Surrogate-model predictions

wurtzite GaN, first-neighbour pair formed by the Hf_Ga substitutional defect and substitutional Y on the Ga site by ML-predicted HSE06 => binding energy evaluated at the conduction band's bottom 0.07 eV
β-Si3N4 [P63/m], Li on Si's site next to Zn on Si's site by ML-HSE06 => stabilization energy of the pair in Li_Si(0) + Zn_Si(0) → Li_Si–Zn_Si(0) 1.29 eV
silicon, Ge replacing a Si atom beside an As_Si substitution by ML-estimated HSE06 => binding energy of the +1 complex -0.01 eV
HfZrO4 [Pc], complex of C at a site normally held by Zr and the K_i defect at nearest-neighbour separation, an ordered alloy by ML-predicted HSE06 => neutral binding energy 2.17 eV
alpha-Al2O3 [R-3c], complex of sodium on the aluminum site and a Zr_Al substitution by ML-estimated HSE06 => binding energy of the complex formed via Na_Al(-1) + Zr_Al(+1) → Na_Al–Zr_Al(0) 0.92 eV
rutile SnO2, complex of the Be_Sn substitutional defect and the In-on-Sn substitution at nearest-neighbour separation by ML-predicted HSE06 => binding energy (positive if they attract) (Be_Sn(-1) + In_Sn(-1) → Be_Sn–In_Sn(-2)) 0.02 eV
zinc-blende AlAs, nearest-neighbour pair of an interstitial H atom and Ta on the Al sublattice by estimated HSE06 => fixed-charge binding energy (q = -1) 0.41 eV
α-quartz SiO2, Li_Si-P_O complex by ML-HSE06 => binding energy for all-neutral constituents 7.18 eV
monoclinic Ga2O3, Cu on the Ga site paired with Ge at a Ga site by ML-predicted HSE06 => reaction energy gain for Cu_Ga(-2) + Ge_Ga(+1) → Cu_Ga–Ge_Ga(-1) 0.92 eV
C [Fd-3m], interstitial Cl next to interstitial Cu by estimated HSE06 => energy released by the reaction Cl_i(-1) + Cu_i(0) → Cl_i–Cu_i(-1) 2.02 eV
monoclinic ZrO2 [P21/c], magnesium at a zirconium site beside an In_Zr substitution by ML-predicted HSE06 => pair binding energy at total charge 0 0.82 eV
bulk 2H-WSe2, nearest-neighbor pair of Ga in place of one Se atom and a F_Se substitution by surrogate HSE06 => binding energy of the complex formed via F_Se(+1) + Ga_Se(-1) → F_Se–Ga_Se(0) 0.94 eV
zinc-blende CdTe, substitutional P on the Te sublattice next to a Re atom occupying a Cd site by ML-predicted HSE06 => binding energy (positive if they attract) (between neutral defects) 1.74 eV
o-HfO2 [Pca21], magnesium replacing a hafnium atom paired with interstitial nickel by estimated HSE06 => binding energy (attraction positive) for Mg_Hf(-2) + Ni_i(+3) → Mg_Hf–Ni_i(+1) 2.29 eV
zircon, ZrSiO4, Be_Zr-F_O complex by estimated HSE06 => stabilization energy of the pair in Be_Zr(-2) + F_O(-1) → Be_Zr–F_O(-3) -0.16 eV
hexagonal GeO2, Te_O-Cu_i pair by ML-HSE06 => pair binding energy (Te_O(+2) + Cu_i(+2) → Te_O–Cu_i(+4)) -1.27 eV
hafnon, HfSiO4, nearest-neighbour pair of Y on the Si sublattice and a single P atom replacing Si by estimated HSE06 => binding energy (positive if they attract) (P_Si(-1) + Y_Si(-1) → P_Si–Y_Si(-2)) 0.06 eV
bixbyite Y2O3, vacant Y site paired with one La atom in place of a host Y atom at nearest-neighbour distance by ML-estimated HSE06 => binding energy (positive if they attract) (between neutral defects) 0.35 eV
cubic Sc2O3 [Ia-3], Na_i interstitial paired with a Na atom at an interstitial site by estimated HSE06 => equilibrium binding energy at the conduction band's bottom 0.42 eV
zinc-blende InP [F-43m], F in place of one P atom paired with a F_i interstitial by ML-estimated HSE06 => neutral binding energy 2.42 eV
4H-SiC, As on C's site next to Br on Si's site by surrogate HSE06 => binding energy of the pair in charge state +1 0.79 eV
cubic BAs, nearest-neighbor pair of an extra, interstitial copper atom and a vacancy on the boron site by ML-estimated HSE06 => binding energy of the complex formed via v_B(-3) + Cu_i(+1) → v_B–Cu_i(-2) 3.09 eV
wurtzite AlN [P63mc], substitutional zinc on the aluminum sublattice paired with a nitrogen interstitial by estimated HSE06 => binding energy (positive if they attract) (between neutral defects) 2.41 eV
hexagonal La2O3, Y substituting for La beside a Na atom occupying a La site by surrogate HSE06 => binding energy of the complex formed via Na_La(0) + Y_La(0) → Na_La–Y_La(0) 0.35 eV
CuAu-I ordered InGaAs2 [P-4m2], one P atom in place of a host Ga atom immediately neighbouring an extra K atom between lattice sites, an ordered alloy by surrogate HSE06 => binding energy (positive if they attract) (Fermi level at the conduction band's bottom) 0.33 eV
ZB GaAs, Al substituting for Ga paired with interstitial Cl by estimated HSE06 => binding energy (positive if they attract) (between neutral defects) 0.28 eV
rutile TiO2 [P42/mnm], hydrogen interstitial beside a Sc_Ti substitution by ML-estimated HSE06 => pair binding energy (Sc_Ti(-1) + H_i(+1) → Sc_Ti–H_i(0)) 0.04 eV
Cu2O [Pn-3m], 1NN complex of an interstitial Mn atom with Ga on the O sublattice by ML-HSE06 => binding energy (positive if they attract) (Ga_O(+1) + Mn_i(+2) → Ga_O–Mn_i(+3)) 0 eV
crystalline InGaZnO4, with Ga and Zn ordered in rows, substitutional Ta on the Ga site adjacent to the Ga vacancy by ML-estimated HSE06 => defect-pair binding energy for Ta_Ga(+2) + v_Ga(-3) → Ta_Ga–v_Ga(-1) 2.7 eV
bulk hexagonal BN, Si on the N sublattice directly beside a single C atom replacing B by estimated HSE06 => binding energy (positive if they attract) (C_B(+1) + Si_N(0) → C_B–Si_N(+1)) 1.75 eV